Approximate values from a learned model for possibly hypothetical materials (not calculations).

crystal & method & remark & mean bond length ⟨d⟩ [angstrom] \\
\hline
amorphous Hf21As12Se67 & ML-r²SCAN+rVV10 & a learned potential made the glass & 2.497 \\
amorphous 38.9Sc2O3-61.1HfO2 (mol%) & ML-r²SCAN+rVV10 & a learned potential made the glass & 2.105 \\
amorphous Mo61Co26Ta13 & ML-r2SCAN & a learned potential made the glass & 2.801 \\
amorphous Ge47In5Se48 & ML-r²SCAN+rVV10 & a learned potential made the glass & 2.527 \\
amorphous 86Ga2O3-9Y2O3-5La2O3 (mol%) & ML-r²SCAN+rVV10 & a learned potential made the glass & 1.981 \\
amorphous Al57Ga43 oxide & ML-r²SCAN+rVV10 & a learned potential made the glass & 1.846 \\
amorphous Ge13Se48Te26S13 & ML-r²SCAN+rVV10 & a learned potential made the glass & 2.449 \\
amorphous 37.9Al2O3-55.2SiO2-6.9MgO (mol%) & ML-r²SCAN+rVV10 & a learned potential made the glass & 1.747 \\
amorphous Zn53In26Ga21 oxide & ML-r²SCAN+rVV10 & a learned potential made the glass & 2.018 \\
amorphous Al46Ba28Mo26 oxide & ML-r²SCAN+rVV10 & a learned potential made the glass & 2.227 \\
amorphous 78ZrO2-11B2O3-11Y2O3 (mol%) & ML-r²SCAN+rVV10 & a learned potential made the glass & 2.104 \\
amorphous Sc66Te24Se8P2 oxide & ML-r²SCAN+rVV10 & a learned potential made the glass & 2.040 \\
amorphous Si46Ca42Al12 oxide & ML-r²SCAN+rVV10 & a learned potential made the glass & 2.046 \\
amorphous 85.7SiO2-6.9B2O3-4P2O5-3.4La2O3 (mol%) & ML-r²SCAN+rVV10 & a learned potential made the glass & 1.667 \\
amorphous Cu56Ge25P19 oxide & ML-r²SCAN+rVV10 & a learned potential made the glass & 1.893 \\
amorphous 57.5Sc2O3-42.5TiO2 (mol%) & ML-r²SCAN+rVV10 & a learned potential made the glass & 2.061 \\
amorphous Ca59Si33Al8 oxynitride with 7% N & ML-r²SCAN+rVV10 & a learned potential made the glass & 2.171 \\
amorphous Si82H5C13 at 2.114 g/cm³ & ML-r²SCAN+rVV10 & a learned potential made the glass & 2.272 \\
amorphous 62.1TiO2-22.1Nb2O5-15.9Ta2O5 (mol%) & ML-r²SCAN+rVV10 & a learned potential made the glass & 1.948 \\
amorphous 92ZrO2-5GeO2-3HfO2 (mol%) & ML-r²SCAN+rVV10 & a learned potential made the glass & 2.121 \\
amorphous 92.9SiO2-5.1MgO-2Al2O3 (mol%) & ML-r²SCAN+rVV10 & a learned potential made the glass & 1.641 \\
Ge28Al72 glass & ML-r²SCAN+rVV10 & a learned potential made the glass & 2.668 \\
amorphous Ge18As26S56 & ML-r²SCAN+rVV10 & a learned potential made the glass & 2.288 \\
amorphous W67P21N5Al7 & ML-r2SCAN & a learned potential made the glass & 2.763 \\
amorphous Zr71Fe29 oxide & ML-r²SCAN+rVV10 & a learned potential made the glass & 2.111 \\
amorphous 56.2SiO2-17Al2O3-13.7Nb2O5-13.1MgO (mol%) & ML-r²SCAN+rVV10 & a learned potential made the glass & 1.790 \\
amorphous Co17Fe46B37 & ML-r2SCAN & a learned potential made the glass & 2.349 \\
amorphous 75.9GeO2-17.1CaO-3.7Bi2O3-3.2Ta2O5 (mol%) & ML-r²SCAN+rVV10 & a learned potential made the glass & 1.956 \\
amorphous 74ZrO2-26WO3 (mol%) & ML-r²SCAN+rVV10 & a learned potential made the glass & 2.068 \\
Fe70Nb11Sc19 glass & ML-r2SCAN & a learned potential made the glass & 2.751 \\
amorphous As26Ge8In10Se56 & ML-r²SCAN+rVV10 & a learned potential made the glass & 2.506 \\
amorphous 64.2HfO2-21.2In2O3-14.5ZnO (mol%) & ML-r²SCAN+rVV10 & a learned potential made the glass & 2.112 \\